ML estimates for possibly hypothetical materials.

When TiTeO4 (I41md, tetragonal) is calculated with ML-r2SCAN+U shifted to the HSE06 gap, the ideal solar cell efficiency η (thickness L = 0.5 μm, direct absorption) is 6.0 %.

We ran ML-r2SCAN+rVV10 shifted to the HSE06 gap on C6H3BrF5N (P-1, triclinic) and found that its ideal solar cell efficiency η (thickness L = 0.5 μm, direct absorption) is 0.0 %.

We ran ML-r2SCAN+rVV10 shifted to the HSE06 gap on ThHOBr (R3m) and found that its ideal solar cell efficiency η (thickness L = 0.5 μm, direct absorption) is 0.0 %.

When Si28H32MnN10O8 (P-1, triclinic) is calculated with ML-r2SCAN+rVV10 shifted to the HSE06 gap, the ideal solar cell efficiency η (thickness L = 0.5 μm, direct absorption) is 0.2 %.